Task: estimate the ML-r²SCAN+rVV10 result for barium tin oxide glass (Ba0.59Sn0.41O1.41) (remark: a learned potential made the glass).
Answer: formation energy E_f -2.46 eV atom⁻¹

Task: estimate the ML-r²SCAN+rVV10 result for amorphous Si10Se6Te84 (remark: a learned potential made the glass).
Answer: formation energy E_f 0.08 eV atom⁻¹

Q: What does ML-r²SCAN+rVV10 give for B-H-Ni-C glass (17 at.% H, 5 at.% Ni and 5 at.% C, balance B, 2.010 g/cm3) (remark: a learned potential made the glass)?
A: The formation energy E_f is 0.15 eV atom⁻¹.

Task: estimate the ML-r²SCAN+rVV10 result for indium aluminum tin gallium oxide glass (In0.51Al0.27Sn0.16Ga0.06O1.58) (remark: a learned potential made the glass).
Answer: formation energy E_f -2.16 eV atom⁻¹

Q: What does ML-r²SCAN+rVV10 give for HfGeON glass (32.3 at.% Hf, 5.3 at.% Ge, 36.8 at.% O and 25.6 at.% N) (remark: a learned potential made the glass)?
A: The formation energy E_f is -2.64 eV atom⁻¹.

Task: estimate the ML-r²SCAN+rVV10 result for SiCaON glass (34.9 at.% Si, 5.2 at.% Ca, 30 at.% O and 30 at.% N) (remark: a learned potential made the glass).
Answer: formation energy E_f -2.00 eV atom⁻¹

Task: estimate the ML-r²SCAN+rVV10 result for tantalum scandium gallium oxide glass (Ta0.72Sc0.18Ga0.1O2.22) (remark: a learned potential made the glass).
Answer: formation energy E_f -3.07 eV atom⁻¹

Q: What does ML-r²SCAN+rVV10 give for S-Te-Ge-Sb glass (19 at.% Te, 15 at.% Ge and 6 at.% Sb, balance S) (remark: a learned potential made the glass)?
A: The formation energy E_f is -0.10 eV atom⁻¹.

Task: estimate the ML-r²SCAN+rVV10 result for InLaON glass (25.2 at.% In, 17.5 at.% La, 43.5 at.% O and 13.7 at.% N) (remark: a learned potential made the glass).
Answer: formation energy E_f -2.16 eV atom⁻¹

Q: What does ML-r²SCAN+rVV10 give for Se-Ge-Te glass (33 at.% Ge and 23 at.% Te, balance Se) (remark: a learned potential made the glass)?
A: The formation energy E_f is -0.11 eV atom⁻¹.

Task: estimate the ML-r²SCAN+rVV10 result for TeON glass (39.8 at.% Te, 21.7 at.% O and 38.6 at.% N) (remark: a learned potential made the glass).
Answer: formation energy E_f -0.34 eV atom⁻¹

Q: What does ML-r²SCAN+rVV10 give for Ge-In glass (18 at.% In, balance Ge) (remark: a learned potential made the glass)?
A: The formation energy E_f is 0.14 eV atom⁻¹.

Q: What does ML-r²SCAN+rVV10 give for amorphous Si61B25Li9P5 oxide (remark: a learned potential made the glass)?
A: The formation energy E_f is -2.80 eV atom⁻¹.

Task: estimate the ML-r²SCAN+rVV10 result for amorphous Al56Ti34Y10 oxide (remark: a learned potential made the glass).
Answer: formation energy E_f -3.33 eV atom⁻¹

Task: estimate the ML-r²SCAN+rVV10 result for Se-Ge-Sn-As glass (25 at.% Ge, 21 at.% Sn and 11 at.% As, balance Se) (remark: a learned potential made the glass).
Answer: formation energy E_f -0.16 eV atom⁻¹

Task: estimate the ML-r²SCAN+rVV10 result for P-H-C-N glass (29 at.% H, 17 at.% C and 6 at.% N, balance P, 2.722 g/cm3) (remark: a learned potential made the glass).
Answer: formation energy E_f 0.15 eV atom⁻¹